Surrogate-model predictions:

LiRb2AsO4 (Cmc21) by ML-r2SCAN shifted to the HSE06 gap -> Abbe number Vd 57.4
Al4Cu2HAuSe8 (I-42m) by ML-r2SCAN meta-GGA -> refractive index 2.64